# Properties predicted by machine learning for known or invented materials (not simulated directly)

Calculations on triclinic TiK2Cs2O4 (P-1) (at 300 K) with ML-DFT-r2SCAN yield a phonon thermal conductivity of the isotopically pure crystal of 0.70 W/(m K).
With ML-DFT-HSE06, we obtain for monoclinic Re2PdO8 (C2/c) an estimated band gap of 3.20 eV.
With ML-r2SCAN with HSE06 band edges, we obtain for substitutional Si on the Ga site (Si_Ga) in triclinic ordered In0.5Ga1.5O3 (P-1) (remark: further charges may be stable) a trap level E_t − E_v (+/0) of 3.71 eV.
Calculations on trigonal Hf3Sb2Sn (P-3m1) with ML-r2SCAN+rVV10 yield a G of 46.2 GPa.